Rough figures, taken from calculations and perturbed at random

Compound; Case; Functional; Transition level below conduction band (0/-1) [eV]
cubic diamond (carbon); (Be_C–Si_C) defect complex; approximate HSE06; 2.13